Estimates for ideal, clean interfaces

ML-r²SCAN+rVV10 run on I4/mcm Pt3Ge(101) on a Pm-3m TmAu(110) substrate finished: work of separation = 3.52 J/m²
ML-r²SCAN+rVV10 run on P21/m TaSe3(001) on a P63/mmc VP(10-10) substrate finished: work of separation = 0.59 J/m²
ML-r²SCAN+rVV10 run on P6/mmm ThNi2(0001) on Im-3m Mo(110) finished: work of separation = 4.62 J/m²
ML-r²SCAN+rVV10 run on I4/mmm Ba2ZrO4(001) on a F-43m CdS(100) substrate finished: work of separation = 0.93 J/m²